formula & symmetry & method & transverse elastic wave velocity v$_t$ [km s⁻¹] \\
\hline
tetragonal MgCuIn$_4$ intermetallic & #140 & ML-DFT-r2SCAN & 1.9 \\